Machine-learning estimates, not calculations

Crystal & System & Functional & Remark & Result \\
\hline
quartz-type GeO2 & V_Ge-Ni_i pair & ML-estimated HSE06 & shallow levels aren't counted & thermodynamic charge transition level (+1/0) from the valence band 2.06 eV \\
monoclinic ZrO2 & Al on Zr's site next to interstitial Cl & ML-HSE06 & shallow levels aren't counted & energy of the +1/0 transition above the valence band top 1.2 eV \\
gallium nitride & pair made of vanadium in an interstitial position and Sr at the Ga position & surrogate HSE06 hybrid DFT & shallow levels aren't counted & charge-state transition level (2+/+) referenced to the VBM 1.83 eV \\
ferroelectric orthorhombic HfO2 & complex of S replacing an O atom and Sc on the Hf site & ML-predicted HSE06 & shallow levels aren't counted & transition level for +7/+5 relative to the VBM 0.69 eV \\
bulk hexagonal BN & O atom occupying a N site next to a Mn_i interstitial & ML-HSE06 & shallow levels aren't counted & ε(+2/+1) above the valence band maximum 1.87 eV \\
4H-SiC & C_i defect paired with an extra Li atom between lattice sites at nearest-neighbour distance & ML-predicted HSE06 & shallow levels aren't counted & transition level for +2/+1 relative to the VBM 0.75 eV \\
α-Al2O3 & extra, interstitial Li atom beside Ti substituting for Al & surrogate HSE06 & shallow levels aren't counted & ε(0/-2) referenced to the valence band edge 7.86 eV \\
zincite (ZnO) & nearest-neighbour configuration of the F-on-O substitution and an extra Zn atom between lattice sites & ML-predicted HSE06 & shallow levels aren't counted & position of the +3/+1 level above the VBM 2.13 eV \\
wurtzite AlN & Ga substituting for Al beside a Cl atom occupying a N site & ML-HSE06 & shallow levels aren't counted & ε(+2/0) referenced to the valence band edge 4.51 eV \\